Surrogate-model predictions

compound	symmetry	case	functional	remark	result
bixbyite In2O3	Ia-3	tellurium-magnesium pair (Te_O–Mg_In)	ML-DFT-HSE06	shallow levels aren't counted	transition level ε(1+/3+) measured from the VBM 1.33 eV
diamond-cubic Ge	Fd-3m	interstitial tantalum diffusion, 1- charge state	ML-predicted DFT-r2SCAN	-	migration barrier 1.5 eV